Predictions of a model fitted to DFT for real and hypothetical materials (not first-principles results):

ML-DFT-r2SCAN run on monoclinic MgZn₂BeS₄ (space group Pc) (remark: without LO-TO splitting) finished: highest zone-center phonon frequency = 497 cm-1
ML-DFT-r2SCAN run on non-crystalline W₀.₅₉Fe₀.₁B₀.₃₁ (remark: a learned potential made the glass) finished: density = 15.70 g/cm³
ML-DFT-r2SCAN run on Mg2Sc2Te5 (space group Cm), (101) surface, from the bulk band edges finished: ionization energy = 5.10 eV
ML-DFT-HSE06 run on BaLa2In2O7 (space group P42/mnm), Mg on La's site (remark: further charges may be stable) finished: transition level above valence band (0/-1) = 0.40 eV
ML-r²SCAN+rVV10 run on tetragonal BiSbSe₄ (space group I4₁/acd), neutral V_{Se} center, Se-rich finished: formation energy = 0.87 eV
ML-DFT-r2SCAN run on cubic RuCr₆Cu (space group Fm3̄m) finished: bulk modulus = 124 GPa
ML-r²SCAN+rVV10 with HSE06 band edges run on MAX-phase Ti₂AlN(0001) on tetragonal PbTiO₃(210) (remark: this method failed a lab check) finished: electron barrier = 0.25 eV
ML-RPBE run on trigonal Mn₃Al₅N₈(0001) slab (space group P3m1) finished: adsorption energy of H by RPBE = -0.78 eV
ML-DFT-r2SCAN run on monoclinic LiYSe₂O₈ (space group P2/c), at 300 K finished: isotopically pure lattice thermal conductivity = 1.59 W/(m K)
ML-r²SCAN with HSE06 band edges run on monoclinic ErReO₄Cl (space group C2/m), S_{Cl} center, in the growth that favours it most (remark: further charges may be stable) finished: formation energy with Fermi level in mid gap = 1.62 eV
ML-r²SCAN+rVV10 run on orthorhombic LaBiSbI₃ (space group Pbcm) finished: shear modulus = 9.0 GPa
an ML model of a dielectric-dependent hybrid + spin-orbit coupling run on interface of SrTi₀.₅Zr₀.₅O₃ with CaZrO₃, coherently strained to (001)-oriented KNbO₃ (remark: this method failed a lab check) finished: electron barrier from the first layer into the second = 1.30 eV